Estimates for ideal, clean interfaces

When the Pm-3m SrMg(111)/P6_3/mmc Zr(0001) interface is calculated with ML-predicted r2SCAN+rVV10, the ideal work of separation is 1.97 J m-2. When ZrN(001) (rock salt structure) covered by Pb(001) is calculated with ML-predicted r2SCAN+rVV10 (remark: this method has passed no lab check, and failed one on pairs that react), the ideal work of separation is 1.18 J m-2. We ran ML-predicted r2SCAN+rVV10 on Pnma PtGe(001) on Fm-3m LaSe(100) and found that its ideal work of separation is 1.73 J m-2. We ran ML-predicted r2SCAN+rVV10 on the I4/mcm Co2B(101)/Fm-3m Cu(100) interface and found that its ideal work of separation is 3.66 J m-2. We ran ML-predicted r2SCAN+rVV10 on the I4_1md NbAs(101)/Cmcm Nb2B3(010) interface and found that its ideal work of separation is 3.48 J m-2. When I4/mmm TiAl3(112) on P6/mmm BaAg5(11-21) is calculated with ML-predicted r2SCAN+rVV10, the ideal work of separation is 1.96 J m-2. When the Fm-3m Xe(110)/F-43m BP(110) interface is calculated with ML-predicted r2SCAN+rVV10, the ideal work of separation is 0.19 J m-2. When the I-42d AgGaSe2(101)/I-42d CdSiAs2(101) interface is calculated with ML-predicted r2SCAN+rVV10, the ideal work of separation is 0.78 J m-2.